amorphous SiO2/HfO2 with an oxide layer of 75% Ge and 25% Ga / ML-DFT (r2SCAN) (remark: a learned potential made the glass; this method failed a lab check; the HfO2 is largely crystalline) / threshold shift: -0.01 V
stack with a mixed oxide of cerium (75%) and thorium (25%) between amorphous SiO2 and amorphous HfO2 / ML-DFT (r2SCAN) (remark: a learned potential made the glass; this method failed a lab check; the HfO2 is largely crystalline) / threshold shift: -0.47 V
stack with a mixed oxide of molybdenum (75%) and scandium (25%) between amorphous SiO2 and amorphous HfO2 / ML-DFT (r2SCAN) (remark: a learned potential made the glass; this method failed a lab check; the HfO2 is largely crystalline) / threshold shift: -0.20 V
stack with a mixed oxide of gadolinium (50%) and tantalum (50%) between amorphous SiO2 and amorphous HfO2 / ML-DFT (r2SCAN) (remark: a learned potential made the glass; this method failed a lab check; the HfO2 is largely crystalline) / threshold shift: -0.21 V
stack with a mixed oxide of niobium (75%) and titanium (25%) between amorphous SiO2 and amorphous HfO2 / ML-DFT (r2SCAN) (remark: a learned potential made the glass; this method failed a lab check; the HfO2 is largely crystalline) / threshold shift: -0.20 V
amorphous SiO2/HfO2 with an oxide layer of 75% Ga and 25% Ce / ML-DFT (r2SCAN) (remark: a learned potential made the glass; this method failed a lab check; the HfO2 is largely crystalline) / threshold shift: -0.11 V
stack with a mixed oxide of ytterbium (75%) and tin (25%) between amorphous SiO2 and amorphous HfO2 / ML-DFT (r2SCAN) (remark: a learned potential made the glass; this method failed a lab check; the HfO2 is largely crystalline) / threshold shift: -0.20 V
stack with a mixed oxide of barium (50%) and cesium (50%) between amorphous SiO2 and amorphous HfO2 / ML-DFT (r2SCAN) (remark: a learned potential made the glass; this method failed a lab check; the HfO2 is largely crystalline) / threshold shift: -1.84 V
stack with a mixed oxide of cerium (50%) and holmium (50%) between amorphous SiO2 and amorphous HfO2 / ML-DFT (r2SCAN) (remark: a learned potential made the glass; this method failed a lab check; the HfO2 is largely crystalline) / threshold shift: -0.42 V
amorphous SiO2/HfO2 with a dipole layer of U oxide (3.6×10¹⁴ cations/cm²) / ML-DFT (r2SCAN) (remark: a learned potential made the glass; this method failed a lab check; the HfO2 is largely crystalline) / threshold shift: -0.26 V
amorphous SiO2/HfO2 with an oxide layer of 75% Gd and 25% Ga / ML-DFT (r2SCAN) (remark: a learned potential made the glass; this method failed a lab check; the HfO2 is largely crystalline) / threshold shift: -0.35 V
stack with a mixed oxide of barium (75%) and tellurium (25%) between amorphous SiO2 and amorphous HfO2 / ML-DFT (r2SCAN) (remark: a learned potential made the glass; this method failed a lab check; the HfO2 is largely crystalline) / threshold shift: -1.19 V
stack with a mixed oxide of dysprosium (75%) and tellurium (25%) between amorphous SiO2 and amorphous HfO2 / ML-DFT (r2SCAN) (remark: a learned potential made the glass; this method failed a lab check; the HfO2 is largely crystalline) / threshold shift: -0.42 V
stack with a mixed oxide of sodium (75%) and aluminum (25%) between amorphous SiO2 and amorphous HfO2 / ML-DFT (r2SCAN) (remark: a learned potential made the glass; this method failed a lab check; the HfO2 is largely crystalline) / threshold shift: -1.21 V
stack with a mixed oxide of scandium (75%) and tantalum (25%) between amorphous SiO2 and amorphous HfO2 / ML-DFT (r2SCAN) (remark: a learned potential made the glass; this method failed a lab check; the HfO2 is largely crystalline) / threshold shift: -0.10 V
amorphous SiO2/HfO2 with an oxide layer of 75% Ac and 25% V / ML-DFT (r2SCAN) (remark: a learned potential made the glass; this method failed a lab check; the HfO2 is largely crystalline) / threshold shift: -0.51 V